Estimates, from a fitted model

Table. ML-estimated high-frequency relative permittivity.
Pr2Ti2O5S2 | 5.9
RbMnMo2O8 | 3.5
Y11CuCl3O16 | 3.7
Ga0.8In0.2P | 9